# Properties predicted by machine learning for known or invented materials

Calculations on Mg<sub>2</sub>SbN<sub>3</sub> in Cmc2<sub>1</sub> with ML-DFT-r2SCAN (remark: without LO-TO splitting) yield a highest optical phonon frequency at Γ of 727 1/cm. Calculations on melt-quenched amorphous Nb<sub>82</sub>B<sub>18</sub> (at.%) with ML-DFT-r2SCAN (remark: a learned potential made the glass) yield a formation energy of -0.02 eV atom⁻¹. Calculations on BaDy<sub>2</sub>PdO<sub>5</sub> in P4/mbm with ML-DFT-r2SCAN yield a formation energy from the elements of -2.98 eV atom⁻¹. Calculations on Y<sub>i</sub> diffusion in YMg<sub>2</sub>Rh<sub>3</sub> in P-3m1 (path: the easiest) with ML-r2SCAN on a learned potential's paths yield an E<sub>mig</sub> of 0.82 eV. Calculations on the (112) surface of HfWO4 in I41/amd with ML-DFT-r2SCAN yield an ionisation energy of 5.25 eV. With ML-r2SCAN+rVV10 with HSE06 band edges, we obtain for the KTbS<sub>2</sub> (0001)/BaSi<sub>2</sub>O<sub>5</sub> (100) heterojunction, coincidence cell 2 (remark: 4f levels left out) a VBM of KTbS<sub>2</sub> relative to BaSi<sub>2</sub>O<sub>5</sub> of 2.56 eV. With an ML model of a dielectric-dependent hybrid + spin-orbit coupling, we obtain for KNbO3/AgNb0.75Sb0.25O3 on KNbO3(001) (remark: this method failed a lab check) a VBM of KNbO<sub>3</sub> relative to AgNb<sub>0.75</sub>Sb<sub>0.25</sub>O<sub>3</sub> of -0.42 eV. With ML-r2SCAN+rVV10, we obtain for glassy Si<sub>0.53</sub>Al<sub>0.27</sub>Zr<sub>0.13</sub>B<sub>0.07</sub>O<sub>0.877</sub>N<sub>0.635</sub> (remark: a learned potential made the glass) a modulus of elasticity of 146 GPa. Calculations on Ta<sub>2</sub>Mo<sub>9</sub> (100) in C2/m with ML-DFT-r2SCAN yield a vacuum work function of 3.93 eV. Calculations on Li<sub>7</sub>NbO<sub>6</sub> in P1 (temperature: 300) with ML-DFT-r2SCAN yield a Tr(κ<sub>L</sub>)/3 of the isotopically pure material at 300 K (BTE, r2SCAN functional) of 3.06 W m⁻¹ K⁻¹. With ML-DFT-r2SCAN, we obtain for CoIn<sub>2</sub>AlO<sub>6</sub> in Amm2 a bulk modulus B of 194 GPa. Calculations on the KAuO<sub>2</sub> (011)/AlAs (110) heterojunction with ML-r2SCAN+rVV10 with HSE06 band edges yield a VBM of KAuO<sub>2</sub> relative to AlAs of -1.40 eV. Calculations on sodium metaniobate (NaNbO<sub>3</sub>) in Fd-3m with ML-DFT-r2SCAN yield a conduction-band effective mass of 0.60 m₀. With ML-DFT-HSE06, we obtain for Sr<sub>2</sub>MoO<sub>5</sub> in Cmcm an electronic dielectric constant of 3.43. Calculations on BaGa2(V2O7)2 in C2/c with ML-r2SCAN+U and HSE06 yield an ε(0) of 10.2. With ML-DFT-HSE06, we obtain for Li<sub>2</sub>MgNiF<sub>6</sub> in P4<sub>2</sub>/mnm an estimated band gap E<sub>g</sub> of 6.68 eV.